Surrogate-model predictions

crystal	functional	remark	work per unit area to separate the interface into two free surfaces [J m-2]
YPt2(111) on a monoclinic MoO2(10-1) substrate	estimated r2SCAN+rVV10	-	3.34
Fm-3m Th(100) on P6/mmm ThNi2(0001)	estimated r2SCAN+rVV10	-	3.89
R-3m NaYS2(0001) on Fm-3m Rb2SnCl6(111)	estimated r2SCAN+rVV10	-	0.37
Sn(110) on a NbIr3(110) substrate	estimated r2SCAN+rVV10	-	3.71
Na2S(110) on a CsPbCl3(110) substrate	estimated r2SCAN+rVV10	-	0.49
V3B2(110) on a Bi12GeO20(110) substrate	estimated r2SCAN+rVV10	this method failed a lab check: work of separation	3.63
P63/mcm Hf5Al3N(0001) on Fm-3m CaF2(111)	estimated r2SCAN+rVV10	this method failed a lab check: work of separation	1.15
P4/mmm K2PdCl4(100) on Pnma TlAgTe(100)	estimated r2SCAN+rVV10	-	0.42
Mo5Si3(101) on a ZnPtF6(01-12) substrate	estimated r2SCAN+rVV10	this method failed a lab check: work of separation	3.1
Fm-3m Pd(100) on F-43m ScPtSb(100)	estimated r2SCAN+rVV10	this method failed a lab check: work of separation	3.11
F-43m ScPtSb(110) on Fm-3m PbSe(100)	estimated r2SCAN+rVV10	-	1.15
Cmcm NiB(110) on C2/m HgCdO2(11-1)	estimated r2SCAN+rVV10	this method failed a lab check: work of separation	1.56